# Output of a DFT surrogate for real and hypothetical materials

ML-r2SCAN gives the (11-20) facet of Ca3MgZnRu in P-6m2 a γ_surf of 0.63 J/m^2.
ML-r2SCAN predicts that the (010) facet of CsVP2 in C2/c has a γ_surf of 0.13 J/m^2.
ML-r2SCAN gives the (110) facet of YZr2 in Cmcm a γ_surf of 1.44 J/m^2.
ML-r2SCAN gives the (100) facet of TaFe4Ga3 in I4/mmm a γ_surf of 1.71 J/m^2.